Neural-network predictions for real and hypothetical materials (not first-principles results)

RbSr4(BO3)3 in P2/c, (101) surface, from the bulk band edges | ML-HSE | ionization energy: 5.68 eV